Estimated by a model fitted to DFT

Compound & Method & Remark & Result \\
\hline
I4/m Ba2CaWO6(110) on Cmce Bi2TeO6(110) & ML-estimated r2SCAN+rVV10 & - & work per unit area to separate the interface into two free surfaces 1.35 J/m^2 \\
monoclinic Ni$_5$Ge$_3$ (110)/cubic LiTl (100) & ML-estimated r2SCAN+rVV10 & - & work per unit area to separate the interface into two free surfaces 2.12 J/m^2 \\
Fd-3m PrMg2(100) on R-3m Ca2PI(10-14) & ML-estimated r2SCAN+rVV10 & this method failed a lab check: work of separation & work per unit area to separate the interface into two free surfaces 1.01 J/m^2 \\
hexagonal Mo$_2$GaC (0001)/tetragonal InGaSb$_2$ (100) [zincblende (110)] & ML-estimated r2SCAN+rVV10 & this method failed a lab check: work of separation & work per unit area to separate the interface into two free surfaces 2.75 J/m^2 \\
rhombohedral Ni$_3$Se$_2$ (10$\bar{1}$1)/cubic HfRu (100) & ML-estimated r2SCAN+rVV10 & - & work per unit area to separate the interface into two free surfaces 3.23 J/m^2 \\
cubic LuMg (100)/monoclinic MgWO$_4$ (110) & ML-estimated r2SCAN+rVV10 & this method failed a lab check: work of separation & work per unit area to separate the interface into two free surfaces 2.72 J/m^2 \\
cubic TbTe (100)/cubic HfRu (100) & ML-estimated r2SCAN+rVV10 & - & work per unit area to separate the interface into two free surfaces 2.38 J/m^2 \\
rhombohedral PtTe (0001)/triclinic Fe$_3$Al$_2$Si$_3$ (001) & ML-estimated r2SCAN+rVV10 & this method failed a lab check: work of separation & work per unit area to separate the interface into two free surfaces 1.3 J/m^2 \\
Ta(110) on Mo2N(101) (anti-anatase structure) & ML-estimated r2SCAN+rVV10 & this method has passed no lab check, and failed one on pairs that react & reversible work per unit area to separate the interface into two free surfaces 4.94 J/m^2 \\
Imma MgB7(001) on P63/mmc MoSe2(0001) & ML-estimated r2SCAN+rVV10 & - & work per unit area to separate the interface into two free surfaces 0.48 J/m^2 \\
tetragonal TaP (001)/tetragonal In (101) & ML-estimated r2SCAN+rVV10 & - & work per unit area to separate the interface into two free surfaces 3.21 J/m^2 \\
cubic ZrB$_{12}$ (100)/cubic InAs (100) & ML-estimated r2SCAN+rVV10 & this method failed a lab check: work of separation & work per unit area to separate the interface into two free surfaces 1.61 J/m^2 \\
cubic Nb$_3$Ge (100)/cubic Cu (111) & ML-estimated r2SCAN+rVV10 & - & work per unit area to separate the interface into two free surfaces 3.31 J/m^2 \\
tetragonal Ti$_2$N (110)/orthorhombic FeP$_2$ (001) & ML-estimated r2SCAN+rVV10 & this method failed a lab check: work of separation & work per unit area to separate the interface into two free surfaces 4.84 J/m^2 \\
hexagonal Hf$_2$S (0001)/tetragonal WSi$_2$ (110) & ML-estimated r2SCAN+rVV10 & - & work per unit area to separate the interface into two free surfaces 4.38 J/m^2 \\
cubic Nb$_3$Au (100)/cubic NbC (100) & ML-estimated r2SCAN+rVV10 & - & work per unit area to separate the interface into two free surfaces 3 J/m^2 \\
cubic HoHg (100)/W (111) (Pm$\bar{3}$n) & ML-estimated r2SCAN+rVV10 & - & work per unit area to separate the interface into two free surfaces 3.97 J/m^2 \\
Pnma PbCl2(001) on F-43m AlSb(111)A & ML-estimated r2SCAN+rVV10 & - & work per unit area to separate the interface into two free surfaces 0.89 J/m^2 \\
cubic Ta (110)/hexagonal Hf$_2$S (10$\bar{1}$0) & ML-estimated r2SCAN+rVV10 & - & work per unit area to separate the interface into two free surfaces 3.22 J/m^2 \\
trigonal Ta$_2$N (11$\bar{2}$$\bar{1}$)/cubic Ta (110) & ML-estimated r2SCAN+rVV10 & - & work per unit area to separate the interface into two free surfaces 4.59 J/m^2 \\
cubic K$_2$Te (110)/rhombohedral CaSnO$_3$ (10$\bar{1}$4) & ML-estimated r2SCAN+rVV10 & - & work per unit area to separate the interface into two free surfaces 0.89 J/m^2 \\
hexagonal Zr (10$\bar{1}$1)/cubic PbSe (110) & ML-estimated r2SCAN+rVV10 & this method failed a lab check: work of separation & work per unit area to separate the interface into two free surfaces 2.32 J/m^2 \\
Fddd TiGe2(111) on Pnma Sr2Ge(100) & ML-estimated r2SCAN+rVV10 & this method failed a lab check: work of separation & work per unit area to separate the interface into two free surfaces 1.31 J/m^2 \\
tetragonal Sr$_4$P$_2$O (110)/tetragonal Ga$_2$Te$_5$ (100) & ML-estimated r2SCAN+rVV10 & - & work per unit area to separate the interface into two free surfaces 0.63 J/m^2 \\
tetragonal In (101)/cubic PaIr$_3$ (100) & ML-estimated r2SCAN+rVV10 & - & work per unit area to separate the interface into two free surfaces 3.6 J/m^2 \\
orthorhombic PbO (100)/orthorhombic LaFeO$_3$ (110) & ML-estimated r2SCAN+rVV10 & - & work per unit area to separate the interface into two free surfaces 0.59 J/m^2 \\
Co(0001) on SnO(001) (litharge structure) & ML-estimated r2SCAN+rVV10 & this method failed a lab check: a work of adhesion's change between two substrates & reversible work per unit area to separate the interface into two free surfaces 1.81 J/m^2 \\
tetragonal In (001)/tetragonal CuBS$_2$ (101) & ML-estimated r2SCAN+rVV10 & this method failed a lab check: work of separation & work per unit area to separate the interface into two free surfaces 1.09 J/m^2 \\
hexagonal YCu$_5$ (0001)/cubic Co (111) & ML-estimated r2SCAN+rVV10 & - & work per unit area to separate the interface into two free surfaces 3.68 J/m^2 \\
orthorhombic SrRuO$_3$ (010)/orthorhombic CoAsS (100) & ML-estimated r2SCAN+rVV10 & this method failed a lab check: work of separation & work per unit area to separate the interface into two free surfaces 1.59 J/m^2 \\
P63/mmc Ti3AlC2(0001) on Fm-3m Co(111) & ML-estimated r2SCAN+rVV10 & - & work per unit area to separate the interface into two free surfaces 5.04 J/m^2 \\
tetragonal CuInS$_2$ (110)/cubic ErAuSn (110) & ML-estimated r2SCAN+rVV10 & - & work per unit area to separate the interface into two free surfaces 1.54 J/m^2 \\